Machine-learning estimates for known or invented materials:

formula; space group; theory; E_coh with spin-orbit coupling [eV/atom]
Bi2NiBa4; #166; ML-r²SCAN+rVV10; 3.24
BrTcO2F4; #160; ML-r²SCAN+rVV10; 3.66
Zr2CoBaN4; #63; ML-r2SCAN; 5.91
Sc5CAu6; #71; ML-r2SCAN; 4.90
La4YZr5Sb2Pt8Au6; #160; ML-r2SCAN; 5.52
Ir9LaSr2; #166; ML-r2SCAN; 5.80
Mg6AuIn2; P-62m; ML-r2SCAN; 2.30
GaCuNi2; #225; ML-r2SCAN; 4.21
PtVMg14; #123; ML-r2SCAN; 2.13
LaBaBS4; #11; ML-r2SCAN; 5.24
Ba3Mg4Zn6Pt6; R3m; ML-r2SCAN; 3.41
ScCO; #12; ML-r2SCAN; 6.92
Mn8Mo3Ge; #156; ML-r2SCAN; 3.81
Zn2In3Sn; C2; ML-r2SCAN; 2.03
SrAsTeF; #129; ML-r2SCAN; 3.89
ZrLa3Au4; I4/mmm; ML-r2SCAN; 4.73
MgIr5Hf4; #123; ML-r2SCAN; 6.71
TaMn4Hf; #12; ML-r2SCAN; 4.49
HgCuTa3Li10Te15; #1; ML-r²SCAN+rVV10; 3.26
Ca2ZnAg3Bi4; P-4m2; ML-r²SCAN+rVV10; 2.65
CaYInTe4; P21/m; ML-r²SCAN+rVV10; 3.81
Ca3As2Te; #139; ML-r2SCAN; 3.71
InIr3; #123; ML-r2SCAN; 5.38
PdFe2Ti3; #123; ML-r2SCAN; 4.90
RuPbO3; #148; ML-r2SCAN; 4.45
CrSn3V6O24; #146; ML-r2SCAN; 5.38
Sn3VCu2S8; #166; ML-r2SCAN; 3.82
Pt2Pd2Au; #119; ML-r2SCAN; 4.45
BaLaVMoO6; F-43m; ML-r2SCAN; 6.25
Sn2In6Sb; #71; ML-r2SCAN; 2.41
CuIrAs6; C2/m; ML-r2SCAN; 3.63
ordered Ir2Sb0.5P0.5; #36; ML-r2SCAN; 5.41